Machine-learning estimates, not calculations

| Formula | Symmetry | System | Method | Result |
|---|---|---|---|---|
| zinc-blende ZnSe | - | nearest-neighbour pair of one Cl atom in place of a host Se atom and substitutional Si on the Zn site | ML-predicted HSE06 | binding energy (positive if they attract) (Fermi level at mid-gap) -1 eV |
| hafnon, HfSiO4 | - | Fe at an interstitial site in the first coordination shell of B on the Hf sublattice | ML-HSE06 | complex binding energy for total charge -2 2.1 eV |
| zinc-blende InP | - | P_In-Fe_i pair | estimated HSE06 | binding energy for P_In(0) + Fe_i(0) → P_In–Fe_i(0) 0.88 eV |
| rhombohedral LaAlO3 | R-3c | Cl on O's site next to Mg on Al's site | surrogate HSE06 | Fermi-level-dependent binding energy at the valence band's top 0.45 eV |